Machine-learning estimates, not calculations

Within ML-estimated HSE06, substitutional bromine on the oxygen sublattice next to tin replacing a hafnium atom in monoclinic HfO2 (P21/c) (remark: shallow levels aren't counted) is found to have a ε(-1/-3) − E_V of 5.49 eV. The As_Ga-Cl_N pair in hexagonal GaN was studied in surrogate HSE06 (remark: shallow levels aren't counted), where its +4/+2 level relative to the VBM equals 1.06 eV. Substitutional Mg on the Si sublattice paired with a Te_O substitution in α-quartz SiO2 was studied in estimated HSE06 (remark: shallow levels aren't counted), where its +1/0 charge-state transition energy above the VBM equals 2.74 eV. Within ML-predicted HSE06, Si on the Hf site beside a F_O substitution in HfZrO4 (Pc) (an ordered alloy) (remark: shallow levels aren't counted) is found to have a position of the +1/-1 level above the VBM of 4.86 eV. Within ML-predicted HSE06, the 1NN complex of an extra N atom between lattice sites with the Cl-on-C substitution in 4H-SiC (P63mc) (remark: shallow levels aren't counted) is found to have a E(0/-1) − E_VBM of 2.93 eV. A K atom at an interstitial site beside C in place of one B atom in h-BN was studied in surrogate HSE06 (remark: shallow levels aren't counted), where its thermodynamic charge transition level (+1/0) from the valence band equals 3.55 eV. The I_N-Nb_Al complex in wurtzite AlN was studied in ML-predicted HSE06 (remark: shallow levels aren't counted), where its transition level above valence band (+3/+2) equals 2.35 eV. A nearest-neighbor pair of Fe substituting for Al and Be substituting for Al in α-Al2O3 was studied in ML-predicted HSE06 (remark: shallow levels aren't counted), where its thermodynamic -2/-3 level above the valence band equals 7.97 eV.